Q: What does ML-r2SCAN give for Sr3TbRhO6 (R-3c)?
A: The hole mass is 4.2 m_e.

Q: What does ML-r2SCAN+rVV10 give for a-Al2O3-B2O3-SiO2 (30.5 mol% SiO2 and 24.6 mol% B2O3, balance Al2O3) (remark: a learned potential made the glass)?
A: The density is 2.58 g/cm³.